A fitted model's guesses for possibly hypothetical materials:

Crystal, Space group, System, Theory, Remark, Result
InSiS, No. 166, temperature: 300, ML-r2SCAN+rVV10, -, "directionally averaged lattice thermal conductivity κ_l at room temperature for a monoisotopic composition (Peierls–Boltzmann equation, r2SCAN) 19.9 W/m·K"
Nb4Ta4Sr7CsO24, No. 99, -, ML-r2SCAN meta-GGA, -, bulk modulus 188 GPa
R3m MoS2(0001) on Immm CsO(010), -, -, ML-r2SCAN+rVV10 with HSE06 band edges, -, ΔE_v (MoS2 relative to CsO) -0.31 eV
monolayer InSe on Fe(110), -, -, ML-r2SCAN+rVV10, -, rigid work of separation 2.31 J m⁻²
Ga6Cs4Sb11, No. 12, -, ML-HSE06 hybrid DFT, -, ΔE_f -0.34 eV per atom
(01-11) YNi2O3 surface, No. 150, -, ML-r2SCAN meta-GGA, -, work function Φ 3.94 eV
amorphous Ge13Si62S25, -, -, ML-r2SCAN+rVV10, a learned potential made the glass, E_form -0.08 eV per atom
Bi(0001) on LiNbO3(11−20) (lithium niobate structure), -, -, ML-r2SCAN+rVV10 with HSE06 band edges, -, Schottky barrier Φ_n 0.95 eV
(1 1 0) HfYSb surface, No. 139, -, ML-r2SCAN+rVV10, -, work function Φ 3.55 eV
(1 0 0) ScNdSrO4 surface, No. 107, -, ML-r2SCAN meta-GGA, 4f levels left out, valence band maximum below the vacuum level 4.63 eV
Ag2HgSiS4, Pmn21, "N on S's site, in the growth that favours it most", ML-r2SCAN with HSE06 band edges, further charges may be stable, defect formation energy at mid-gap 2.84 eV
"NaNbO3–CaZrO3 heterointerface, pseudomorphic on LaYO3(001)", -, -, an ML model of a dielectric-dependent hybrid with spin–orbit coupling, this method failed a lab check, ΔE_c (CaZrO3 relative to NaNbO3) 2.37 eV
AuNa2Sb, No. 63, Tm_Na, ML-DD-RSH-CAM, further charges may be stable; 4f levels left out, transition level ε(+1/0) measured from the VBM 0.72 eV
InAg2BS4, No. 82, at 300 K, ML-r2SCAN meta-GGA, -, lattice thermal conductivity κ_pure of isotopically pure material 0.70 W/m·K
(20-25) AlAsS2 surface, No. 166, -, ML-r2SCAN+rVV10, -, work function Φ 5.28 eV
Bi2Ni4ZrHf2Sb2, No. 121, -, ML-r2SCAN meta-GGA, without LO-TO splitting, highest phonon wavenumber at q = 0 (without LO–TO splitting) 236 cm⁻¹